ML-r²SCAN gives orthorhombic Au6 Cu15 Fe10 Ir5 [Pmn2$_1$] an E$_f$ of 0.0 eV per atom.

ML-r²SCAN gives HfPo2O6 [P42/mnm] an average linear thermal expansivity at T = 300 K of 6 ×10⁻⁶ K⁻¹.

ML-r²SCAN gives tetragonal As2 Ni1 Pd1 [I4/mcm] an unscreened plasma frequency of 5.1 eV.

ML-r2SCAN+rVV10 predicts that amorphous Si10Te49Se41 (remark: a learned potential made the glass) has a density of 4.8 g/cm^3.

ML-r²SCAN predicts that a crystalline Mo$_3$Mg/a-HfSiO$_4$ stack, interfacial oxygen 7 nm⁻² (remark: a learned potential made the glass) has an unrelaxed W$_{sep}$ of 1.9 J m-2.

an ML model of a dielectric-dependent hybrid+SOC predicts that a CaSnO$_3$/LaScO$_3$ heterostructure, pseudomorphic on LaInO$_3$(001) (remark: this method failed a lab check) has a CBO (second layer relative to the first layer) of 2.5 eV.

ML-r²SCAN gives a crystalline W$_3$PtN$_4$/a-HfO$_2$ stack, interfacial oxygen 7 nm⁻² (remark: a learned potential made the glass) an unrelaxed W$_{sep}$ of 3.7 J m-2.

ML-r²SCAN gives NiPd2Ag2 [R-3m] an unscreened plasma frequency of 6.0 eV.

an ML model of a dielectric-dependent hybrid+SOC gives a PbHfO$_3$/LaAl$_x$Lu$_{1-x}$O$_3$ (x = 0.5) heterostructure, pseudomorphic on YInO$_3$(001) (remark: this method failed a lab check) a VBO (first layer relative to the second layer) of 0.5 eV.

ML-HSE06+SOC gives a MgO/Cd$_x$Zn$_{1-x}$O (x = 0.1875) heterostructure, pseudomorphic on ZnO(10$\bar{1}$0) (remark: this method failed a lab check) a VBO (first layer relative to the second layer) of -0.8 eV.

ML-r2SCAN on a learned potential's paths gives V$_{Mo}$ migration in trigonal C1 Mo2 [P$\bar{3}$1m] (path: the easiest) a migration energy barrier of 2.5 eV.

ML-r²SCAN predicts that a crystalline Tl/a-HfO$_2$ stack (remark: a learned potential made the glass; this method failed a lab check) has an effective workfunction Φ$_{eff}$ of 3.9 eV.

ML-r2SCAN+rVV10 gives Ta(110) on Si-terminated La$_2$SiO$_5$(010) (remark: this method failed a lab check) a work of separation of 1.4 J m-2.

ML-r²SCAN predicts that tetragonal N5 S4 Ti5 Tm5 [P$\bar{4}$] has an elastic shear modulus of 94 GPa.

ML-r2SCAN+rVV10 gives the (11$\bar{2}$0) trigonal C1 Co1 surface [P3m1] a specific surface energy of 2.6 J m-2.

ML-r²SCAN gives tetragonal Bi1 Mn2 Sb1 [P4mm] an elastic shear modulus of 13 GPa.

ML-r²SCAN predicts that the (010) orthorhombic Ag3 B1 Mg1 surface [Cmcm] has a specific surface energy of 0.9 J m-2.

ML-HSE06 gives monoclinic Ba1 Fe2 O14 P4 [C2/c] a high-frequency dielectric constant of 3.0.

ML-r²SCAN gives Zr solute in Co at 600 K a ΔG$_{seg}$ at grain boundaries of -1.0 eV.

ML-r2SCAN+rVV10 predicts that melt-quenched amorphous 62Ta$_2$O$_5$·38La$_2$O$_3$ (remark: a learned potential made the glass) has a modulus of elasticity of 85 GPa.

ML-r2SCAN with HSE06 band edges gives a Li$_{i}$ center in rhombohedral F3 Rh1 [R$\bar{3}$c] (remark: further charges may be stable) a (0/+1) defect level above the top of the valence band of 2.5 eV.

ML-r2SCAN with HSE06 band edges predicts that CuS on AlGaN2(000-1) (remark: this method failed a lab check) has an electron Schottky barrier of 2.9 eV.

ML-r²SCAN gives hexagonal Au1 Ge1 Hf4 N2 [P$\bar{6}$m2] an E$_f$ of -1.2 eV per atom.

ML-r2SCAN+rVV10 gives a single tin impurity atom in rhombohedral Al [R$\bar{3}$m] a heat of solution with respect to the pure elemental solute of 1.0 eV.